Estimates, from a fitted model

For each compound: ML-estimated energy of formation [eV per atom]; ML-estimated modulus of rigidity [GPa]; ML-estimated Young's modulus [GPa]; ML-estimated Debye temperature [kelvin]; ML-estimated highest phonon frequency ω_max [cm-1]
HoCr₆W₆: 0.06, 96, 251, 360, 365
SrH₂O₂ [P2₁/c]: -2.01, 20.3, 50.1, 340, 4014
In₂Pd₂O₇: -1.11, 84, 221, 450, 674
Hf₃Cu: -0.12, 52, 138, 230, 195
ZrCu₄: -0.14, 55, 151, 330, 272
Ag₈SiSe₆: -0.23, 12.5, 33.9, 150, 390
KAlH2CO5: -2.06, 28.6, 71, 480, 3010
Y₀.₉₅Sc₀.₀₅Si₁.₆₇ [P6/mmm]: -0.69, 50.0, 129, 430, 409
MgCd₄Te₄Se: -0.65, 13.8, 37.4, 170, 268
RbAlSe₂: -1.37, 8.7, 22.2, 160, 411
Fe₃In: 0.05, 43.5, 119, 290, 258
SrBa(SiO₃)₂: -3.38, 41.5, 102, 410, 1071
CaN8: 0.14, 19.0, 48.4, 370, 2247
La0.1Nd0.9CoO2.985: -2.59, 90, 224, 480, 674
GaCu: -0.13, 49.2, 132, 340, 250
AgScF₄: -3.20, 26.3, 68, 330, 510
Ru3Te8: -0.36, 54, 132, 270, 242
Y₂Se₅O₁₃: -1.74, 20.1, 51, 280, 913
NbAl1.53Cu0.47: -0.46, 108, 265, 530, 470
SiS2O6: -1.77, 22.4, 54, 390, 1176
CeCl₃O₉: -0.74, 11.3, 29.6, 230, 1137
TbSe2: -1.75, 39.0, 97, 250, 209
Hf₆Mo₂₃: -0.09, 91, 247, 360, 272
KIr: 0.22, 14.1, 36.9, 150, 272
Si₃Co₂: -0.39, 97, 252, 610, 422
RbS₂: -0.81, 6.8, 17.6, 170, 533
In₀.₇₁₈₂C₀.₀₃₇₈Ni₀.₉₂₄Cu₀.₃₂: -0.18, 51, 138, 300, 358
Cs₃BN₂: -0.54, 7.3, 19.6, 130, 1531
Li3CoF6: -2.78, 32.0, 78, 480, 632
NP2: -0.04, 40.7, 97, 430, 835
MnAs₂S₂O₁₁: -1.57, 25.5, 63, 360, 1230
calcium peroxide: -2.26, 56, 138, 560, 897